Values estimated by a neural network for real and hypothetical materials (not simulated directly):

| formula | symmetry | system | theory | remark | result |
|---|---|---|---|---|---|
| monoclinic Au₃Li₅Na₄O₉ | C2/c | - | ML-HSE | - | predicted band gap 3.49 eV |
| cubic Si(100)/cubic GaAs(100) junction, coincidence cell 2 | - | - | ML-r²SCAN+rVV10 | this method failed a lab check | ideal work of separation (W_sep) 2.17 J/m2 |
| orthorhombic Al₂CsO₆Sb | Pna2₁ | - | ML-r²SCAN | - | E_f -2.54 eV/atom |
| trigonal ordered K₀.₅Na₀.₅AgSe(011̄2) | P3̄m1 | from the bulk band edges | ML-r²SCAN+rVV10 | - | VBM depth below vacuum 4.17 eV |
| Mg7Cu4Zn4GeS16 | I-4 | (213) surface | ML-r²SCAN | - | surface energy σ 0.58 J/m2 |
| SiGe(100) covered by MoIr₃ | - | - | ML-r²SCAN | - | specific interface energy γi 0.34 J/m2 |
| monoclinic In₃N₂Y₂ | C2/m | - | ML-r²SCAN | - | predicted band gap 0.00 eV |
| P4/mmm MnIr(110) on C2/c Y2MoO6(100) | - | - | ML-r²SCAN+rVV10 | this method failed a lab check | ideal work of separation (W_sep) 1.61 J/m2 |
| orthorhombic CoFeHfSi₂W | Pmn2₁ | - | ML-r²SCAN | - | bulk modulus B0 217 GPa |
| monoclinic Ag₃CsS₂(101) | C2/m | - | an ML model of the study of adsorption in HSE06 (starting from r²SCAN's structures) | - | fluorine adsorption energy calculated with the HSE06 hybrid functional 0.76 eV |
| tetragonal ordered Hg₀.₅Cd₀.₅Te | P4̄m2 | Li(Cd) center, at the allowed chemical potentials that minimize its formation energy | ML-r²SCAN+rVV10 with HSE06 band edges | further charges may be stable | defect formation energy with EF halfway between the VBM and CBM 0.28 eV |
| orthorhombic CePd₂₇Rh₆S₃Zn | Imma | - | ML-HSE | - | predicted band gap 0.00 eV |
| rhombohedral AgF₆W(0001) | R3̄ | from the bulk band edges | ML-HSE | - | VBM depth below vacuum 6.87 eV |
| rhombohedral Al₉Pd(0001) | R3̄m | - | ML-r²SCAN | - | E_ads of H₂O (r2SCAN) -0.49 eV |
| triclinic O₇Sb₄ | P1̄ | - | ML-r²SCAN | - | hole effective mass 2.30 mₑ |
| film of orthorhombic MgTi₂O₅(001) on hexagonal MoTe₂(0001) | - | - | ML-r²SCAN+rVV10 with HSE06 band edges | - | valence-band edge of MgTi₂O₅ above that of MoTe₂ -1.70 eV |
| triclinic IKO₄₇Ru₁₁ | P1 | - | ML-r²SCAN | - | bulk modulus B0 12.8 GPa |
| tetragonal Br₃F₃Na₃Pu | P4/m | - | ML-r²SCAN+rVV10 | - | E_f -2.72 eV/atom |
| rhombohedral Li₁₆S₁₁V₃ | R3̄m | - | ML-r²SCAN+rVV10 | - | modulus of rigidity (G) 38.7 GPa |
| trigonal FeS₄Sb₄ | P3̄m1 | - | ML-r²SCAN+D4 | - | predicted band gap 0.00 eV |
| orthorhombic Bi₂SiO₅(100) covered by CsCl-type HoRh(110) | - | - | ML-r²SCAN+rVV10 with HSE06 band edges | this method failed a lab check; 4f levels left out | electron Schottky barrier 0.96 eV |
| rhombohedral O₃SeTi | R3̄ | - | ML-r²SCAN+U | - | E_f -2.15 eV/atom |
| ZnSe–AlAs₀.₂₅P₀.₅Sb₀.₂₅ heterointerface on In₀.₀₆₂₅Ga₀.₉₃₇₅As(001) | - | - | ML-HSE06+SOC | this method failed a lab check | conduction-band edge of AlAs₀.₂₅P₀.₅Sb₀.₂₅ above that of ZnSe 0.01 eV |
| InAs | F-43m | Pt on In's site | an ML model of the study of a defect (r²SCAN+rVV10, against HSE06's band edges) | further charges may be stable | defect formation energy E_f (EF at midgap, most favorable chemical potentials) 2.45 eV |